Machine-learning estimates, not calculations

## Y$_{2}$C(10$\bar{1}$4)/YSi(001)
ML-predicted r2SCAN+rVV10 results
work per unit area to separate the interface into two free surfaces: 1.49 J/m^2

## BaSe(100)/SiO$_{2}$(001) (I$\bar{4}$2d)
ML-predicted r2SCAN+rVV10 results
work per unit area to separate the interface into two free surfaces: 1.98 J/m^2